{"formula": "YNiSb(110) [F-43m]/BiOI(001) [P4/nmm] heterostructure", "xc": "ML-r²SCAN+rVV10 with HSE06 band edges", "valence offset (film less substrate) [eV]": 2.5}
{"formula": "CdS(11-20) [P6_3mc]/La2Si2O7(001) [P2_1/c] heterostructure", "xc": "ML-r²SCAN+rVV10 with HSE06 band edges", "valence offset (film less substrate) [eV]": 1.5}